Surrogate-model predictions

wurtzite AlN [P6$_3$mc], C substitutional on Al complexed with a Sc substitutional on Al (C$_{\mathrm{Al}}$–Sc$_{\mathrm{Al}}$) / estimated HSE06 hybrid DFT / binding energy (positive if they attract) (Fermi level at mid-gap): 0.29 eV